Estimates, from a fitted model

# ML-estimated band gap energy [electron volts]; ML-estimated melting point [K]
HgAl1.94Ga0.06Te4 = 1.71 1116
La3SiTe6Cl = 1.36 1404
CeHo3O6 = 3.17 2519
K0.5Li0.5ZrCuF7 = 4.25 1061
Cu2Sn0.44Si0.56S3 = 1.59 1168
Mn6K3IO10 [R3m, No. 160] = 2.64 1474
Cs3C = 1.65 625
CsPb2Br4.21Cl0.79 = 3.77 733
In8S4.7Te10.3 = 1.24 946
La0.85Nd0.15Li8O6 = 5.62 1450
HoAl0.39Mn0.61O3 = 1.95 2079
YRbSe2 = 3.23 1703
Nd2CuSi2O8 [Cm] = 3.03 1829
TmAg3Te3 = 0.56 1204
AlMg2BaN3 = 2.96 1604
Sr3P1.98Te0.02S8 = 3.30 1294